Machine-learning estimates, not calculations

- TiH2(112)/Ti3B4(001) stack: estimated r²SCAN+rVV10 ideal work of separation 3.5 J m-2
- NbP(001)/Ge(110) stack: estimated r²SCAN+rVV10 (remark: this method failed a lab check: work of separation) ideal work of separation 3.4 J m-2
- ScPt3(100)/NdScO3(101) stack: estimated r²SCAN+rVV10 (remark: this method failed a lab check: work of separation) ideal work of separation 2.3 J m-2
- RbAu(110)/CsPbCl3(100) stack: estimated r²SCAN+rVV10 ideal work of separation 0.6 J m-2
- Cr2AlC(10-10)/SiTe2(0001) stack: estimated r²SCAN+rVV10 ideal work of separation 1.2 J m-2
- V(110)/Ir4Si5(10-1) stack: estimated r²SCAN+rVV10 ideal work of separation 4.3 J m-2
- PtCoO2(01-12)/Zn(0001) stack: estimated r²SCAN+rVV10 ideal work of separation 1.6 J m-2
- P-3m1 ZrTe2(0001) on P63mc AlN(0001)B: estimated r²SCAN+rVV10 (remark: this method failed a lab check: work of separation) ideal work of separation 0.7 J m-2
- CuS(0001)/Nb3Ge(111) stack: estimated r²SCAN+rVV10 ideal work of separation 4.1 J m-2
- Ni2B(101)/NbP(001) stack: estimated r²SCAN+rVV10 ideal work of separation 4.9 J m-2
- Ti3AlN(110)/Ca3BiN(110) stack: estimated r²SCAN+rVV10 (remark: this method failed a lab check: work of separation) ideal work of separation 2 J m-2
- LiTl(110)/Cs2ZrCl6(110) stack: estimated r²SCAN+rVV10 (remark: this method failed a lab check: work of separation) ideal work of separation 0.3 J m-2
- FePt(101)/KErS2(0001) stack: estimated r²SCAN+rVV10 (remark: this method failed a lab check: work of separation) ideal work of separation 0.4 J m-2
- P4/mmm NbIr(100) on P42/n Zr3Ge(100): estimated r²SCAN+rVV10 ideal work of separation 5.1 J m-2
- LaRu2(100)/BaAu2P4(001) stack: estimated r²SCAN+rVV10 (remark: this method failed a lab check: work of separation) ideal work of separation 2.9 J m-2
- Al(111)/TiB2(10-11) stack: estimated r²SCAN+rVV10 ideal work of separation 2.6 J m-2
- MnPt(101)/ZnF2(101) stack: estimated r²SCAN+rVV10 (remark: this method failed a lab check: work of separation) ideal work of separation 1.3 J m-2
- NiSi2(110)/Cu2SiSe3(010) stack: estimated r²SCAN+rVV10 (remark: this method failed a lab check: work of separation) ideal work of separation 1.2 J m-2
- Ti2AlC(0001)/YPt2(110) stack: estimated r²SCAN+rVV10 ideal work of separation 4.3 J m-2
- Ta5Ge3(110)/Zn(10-10) stack: estimated r²SCAN+rVV10 ideal work of separation 3.2 J m-2
- Nb3Te(100)/SrTiN2(001) stack: estimated r²SCAN+rVV10 (remark: this method failed a lab check: work of separation) ideal work of separation 1.8 J m-2
- Co2MnSi(111)/InSe(0001) [P63/mmc] stack: estimated r²SCAN+rVV10 (remark: this method failed a lab check: work of separation) ideal work of separation 1.6 J m-2
- P6/mmm LaGa2(0001) on Fddd TiSi2(010): estimated r²SCAN+rVV10 ideal work of separation 2.4 J m-2
- Pm-3m ScRh3(110) on Fd-3m CoAl2O4(100): estimated r²SCAN+rVV10 (remark: this method failed a lab check: work of separation) ideal work of separation 3 J m-2
- AgCd2GaS4(010)/Mg3Sb2(10-11) stack: estimated r²SCAN+rVV10 ideal work of separation 0.6 J m-2
- ScNiSb(110)/cubic ZnS(110) stack: estimated r²SCAN+rVV10 ideal work of separation 1.1 J m-2
- BaNb4O6(001)/Li(111) stack: estimated r²SCAN+rVV10 ideal work of separation 2 J m-2
- ScSi(001)/Co2MnGa(100) stack: estimated r²SCAN+rVV10 ideal work of separation 3.7 J m-2
- Im-3m W(110) on Pm-3m HoTl(100): estimated r²SCAN+rVV10 ideal work of separation 3.5 J m-2
- LiF(100)/BeO2H2(001) stack: estimated r²SCAN+rVV10 ideal work of separation 0.3 J m-2
- Cmcm TiSi2(010) on Fd-3m C(100): estimated r²SCAN+rVV10 (remark: this method failed a lab check: work of separation) ideal work of separation 4.9 J m-2
- Cu(100)/Ni2Ge(001) stack: estimated r²SCAN+rVV10 ideal work of separation 3.7 J m-2